Calculated results with some random noise added

Compound; Symmetry; Case; Method; Remark; Acceptor ionization energy (1-/0) [eV]
HfO2; Pca21; F on O's site next to a vacancy of Hf; approximate HSE06; "the host may rearrange around F_O–v_Hf(0); F_O–v_Hf can rearrange into a lower defect"; 1.65